Surrogate-model predictions

- diamond cubic Si (Fd3̄m, no. 227), substitutional W atom complexed with a monovacancy: ML-estimated HSE06 (remark: shallow levels aren't counted) (+/0) CTL below the CBM 0.83 eV